Properties predicted by machine learning for possibly hypothetical materials (not calculations)

- KY(SO₄)₂ (No. 148): ML-DFT-HSE06 electronic permittivity 2.4
- V₂AlC(0001)/Sr₃GeO(100): ML-r²SCAN+rVV10 with HSE06 band edges (remark: this method failed a lab check) electron barrier 0.8 eV
- interface of Al₀.₁₂₅Ga₀.₈₇₅As₀.₅₆₂₅Sb₀.₄₃₇₅ with Si₀.₆₂₅Ge₀.₃₇₅ grown on InP(001): ML-HSE06+SOC (remark: this method failed a lab check) hole barrier from the first layer into the second 0.0 eV
- monolayer ZrNCl on Pd(100): ML-r²SCAN+rVV10 with HSE06 band edges (remark: this method failed a lab check) electron barrier 0.2 eV